GaN2Sc (I-42d), point defect Si_N by ML-HSE (remark: further charges may be stable) → donor ionization energy (+/0) 2.15 eV
MoSe4W (Cmm2), point defect O_Se by ML-r2SCAN+rVV10 with HSE06 band edges (remark: further charges may be stable) → donor ionization energy (+/0) 1.54 eV
spinel O4Rh2Zn, point defect H_O by ML-HSE (remark: further charges may be stable) → donor ionization energy (+/0) 1.30 eV
Si (Fd-3m), point defect Co_i by ML-HSE (remark: further charges may be stable) → donor ionization energy (+/0) 0.60 eV